Approximate values from a learned model for real and hypothetical materials (not simulated directly)

## MgAu2F8 in P2_1/c, F(i) center
ML-HSE06 results
remark: further charges may be stable
trap level E_t − E_v (0/+): 0.97 eV

## BaPd2S4 in P2_1/m, Ge(S) center
ML-r²SCAN with HSE06 band edges results
remark: further charges may be stable
trap level E_t − E_v (0/+): 0.60 eV

## YP5O14 in C2/c, S on O's site
ML-DD-RSH-CAM results
remark: further charges may be stable
trap level E_t − E_v (0/+): 3.40 eV

## GeSe (germanium(II) selenide) in Pnma, S(Ge) center
ML-HSE06 results
remark: further charges may be stable
trap level E_t − E_v (0/+): 0.16 eV

## K₂AuP in Cmcm, No. 63, Tb dopant on an Au site
ML-r²SCAN+rVV10 with HSE06 band edges results
remark: further charges may be stable; 4f levels left out
trap level E_t − E_v (0/+): 0.85 eV

## Al2TiO5 (dialuminium titanium pentaoxide) in P-1, H(i) center
ML-DD-RSH-CAM results
remark: further charges may be stable
trap level E_t − E_v (0/+): 4.64 eV

## Ag2O (disilver oxide) in Pn-3m, H(i) center
ML-HSE06 results
remark: further charges may be stable
trap level E_t − E_v (0/+): 1.02 eV

## Ag2In2Se3O in C2, Zr(In) center
ML-HSE06 results
remark: further charges may be stable
trap level E_t − E_v (0/+): 0.89 eV

## LuTaO4 in P2/c, Zr on Lu's site
ML-DD-RSH-CAM results
remark: further charges may be stable
trap level E_t − E_v (0/+): 5.81 eV

## Rb3Cu2Re3S9 in C2/m, H(i) center
ML-HSE06 results
remark: further charges may be stable
trap level E_t − E_v (0/+): 1.04 eV

## Sr2MgP2 in Cmc21, Tb on Sr's site
ML-r²SCAN+rVV10 with HSE06 band edges results
remark: further charges may be stable; 4f levels left out
trap level E_t − E_v (0/+): 1.95 eV

## Sr2BP2F in Pnma, V(P) center
ML-DD-RSH-CAM results
remark: further charges may be stable
trap level E_t − E_v (0/+): 2.32 eV

## YSc2N3 in P-3m1, Y(i) center
ML-HSE06 results
remark: further charges may be stable
trap level E_t − E_v (0/+): 0.94 eV

## Cu2CdGeTe2Se2 in Fmm2, In(Cd) center
ML-r²SCAN+rVV10 with HSE06 band edges results
remark: further charges may be stable
trap level E_t − E_v (0/+): 0.62 eV

## Hf8Te7Se32S in C2/m, interstitial S
ML-r²SCAN with HSE06 band edges results
remark: further charges may be stable
trap level E_t − E_v (0/+): 0.22 eV

## Rb2LiNbTe4 in Fddd, H(i) center
ML-HSE06 results
remark: further charges may be stable
trap level E_t − E_v (0/+): 0.94 eV